Estimated by a model fitted to DFT

crystal & theory & remark & ideal work of separation [J m-2] \\
\hline
R-3m HgIn(11-20) on P63/mmc Ru(10-10) & ML-r2SCAN+rVV10 & - & 2.93 \\
film of β-Co(111) on body-centered tetragonal Pa(101) & ML-r2SCAN+rVV10 & - & 5.07 \\
film of rhombohedral B₁₃C₂(0001) on rhombohedral Ba₃As₂O₈(0001) & ML-r2SCAN+rVV10 & this method failed a lab check: work of separation & 2.7 \\
Cmc21 WP2(010) on I41md NbAs(103) & ML-r2SCAN+rVV10 & - & 1.18 \\
Ibam Ti6Ge5(010) on P6/mmm YbSi2(10-11) & ML-r2SCAN+rVV10 & - & 2.26 \\
P6/mmm BaAg5(11-21) on R-3 Mo3Te4(10-11) & ML-r2SCAN+rVV10 & - & 1.36 \\
P213 CoSi(110) on Pnma SrTa2O6(001) & ML-r2SCAN+rVV10 & this method failed a lab check: work of separation & 1.08 \\
film of cubic Laves phase LuIr₂(111) on cubic Si(100) & ML-r2SCAN+rVV10 & this method failed a lab check: work of separation & 3.81 \\
film of body-centered cubic Li(100) on rhombohedral BaGeF₆(01-12) & ML-r2SCAN+rVV10 & this method failed a lab check: work of separation & 1.13 \\
film of hexagonal Ru(10-11) on tetragonal TiAlN₂(001) [rock salt (100)] & ML-r2SCAN+rVV10 & - & 3.83 \\
film of monoclinic ZrTe₃(001) on cubic LaS(100) & ML-r2SCAN+rVV10 & - & 1.37 \\
film of rhombohedral TiNb₃O₆(10-11) on α-Li₃N(10-10) & ML-r2SCAN+rVV10 & - & 1.98 \\